Crystal  Symmetry  Case  Theory  Remark  Result
amorphous Li0.6Zr0.25Y0.15O0.41N0.41  -  -  ML-r²SCAN+rVV10  a learned potential made the glass  per-atom formation energy -2.1 eV/atom
Po2PbAu6O15  C2  -  ML-r²SCAN+rVV10  -  m_h* 4 m0
Cr6SiSn2Se15  P3  -  ML-r²SCAN+rVV10  -  m_h* 2.9 m0
amorphous (La2O3)0.491(Y2O3)0.361(SiO2)0.148  -  -  ML-HSE06 hybrid DFT  a learned potential made the glass  estimated electronic band gap taking tail states into account 4.9 eV
Cs2BaLiInSb4  Cmmm  -  ML-r²SCAN+rVV10  -  electron effective mass 0.5 m0
Sr2Zr2Sn3O12  P212121  temperature: 300  ML-r2SCAN meta-GGA  -  average LTC at 300 K excluding isotope scattering, from r2SCAN Boltzmann transport calculations 2.6 W m⁻¹ K⁻¹
WC-ended ζ-Fe2N-type W2C (110) with a W (110) overlayer  -  -  ML-r²SCAN+rVV10  this method failed a lab check  work of separation 5.2 J/m2
amorphous Sr0.6Zr0.4O1.4 on GaN  -  -  ML-r²SCAN with hybrid band edges  a learned potential made the glass; this method failed a lab check  ΔE_c (Sr0.6Zr0.4O1.4 minus GaN) 1.7 eV
CsLaMgS3  Cmcm  -  ML-r²SCAN+rVV10  -  m_h* 2.2 m0
LiDyGe  P-62m  (20-21) surface  ML-r2SCAN meta-GGA  -  surface formation energy 1.2 J/m2
Sc8Ti7Pt3N9  Imm2  -  ML-r2SCAN meta-GGA  -  Drude plasma frequency calculated with r2SCAN 2.5 eV
CsTbS2  P63/mmc  (10-10) surface  an ML model of the study of adsorption in HSE06 (starting from r²SCAN+rVV10's structures)  -  adsorption energy E_ads of CO calculated with the HSE06 hybrid functional -0.4 eV